crystal	functional	remark	form. energy [eV per atom]
amorphous arsenic-antimony-tellurium-selenium (12 at.% As, 14 at.% Sb, 36 at.% Te and 38 at.% Se)	ML-r2SCAN+D3	a learned potential made the glass	0.0
amorphous La61Sb24Y15 oxide	ML-r2SCAN	a learned potential made the glass	-3.1